Within ML-r²SCAN+U, a (10-14)-oriented surface of CoTiF6 (space group #148) (from the bulk band edges) is found to have an ionization potential (IP) of 8.41 eV.
Mo and Ge on each other's sites in Ge3MoO6 (space group #149) (charge: 0) was studied in ML-r²SCAN, where its total energy change on exchanging the positions of two nearby atoms equals 1.53 eV.
A (10-10)-oriented surface of CuTiO3 (space group #194) was studied in ML-r²SCAN, where its ionization potential (IP) equals 5.85 eV.
Within ML-r²SCAN, AgSn2 (space group #140) is found to have an intraband plasma frequency of 7.47 eV.
Ca2TiO4 (space group #36) was studied in ML-r²SCAN0, where its low-frequency dielectric constant equals 37.8.
Fe2CoSi2NiRu2 (space group #6) was studied in ML-r²SCAN, where its bulk modulus B0 equals 227 GPa.
glassy Al-Ca-B-O (cation ratio Al:Ca:B = 64:19:17) was studied in ML-r²SCAN+rVV10 (remark: a learned potential made the glass), where its elastic modulus (E) equals 101 GPa.
Within ML-HSE06, a zirconium dopant on a lanthanum site (Zr_La) in La2Si2O7 (space group #12) (remark: further charges may be stable) is found to have a charge-state transition level (0/+1) referenced to the VBM of 5.30 eV.
Within ML-r²SCAN+rVV10 with HSE06 band edges, 1L GeSe contacted by Ag(111) (remark: this method failed a lab check) is found to have a φBn of 0.84 eV.
a film of Bi(0001) on Si3N4(0001) (β-silicon nitride type) was studied in ML-r²SCAN+rVV10 with HSE06 band edges, where its φBn equals 3.78 eV.
TiNiIr (space group R-3m) was studied in ML-r²SCAN, where its predicted Eg equals 0.00 eV.
A neodymium-site vacancy (V_Nd) in BaNdAsO4 (space group #19) (growth conditions giving the lowest defect formation energy) was studied in ML-r²SCAN with HSE06 band edges (remark: further charges may be stable), where its formation energy for EF in the middle of the band gap equals 0.64 eV.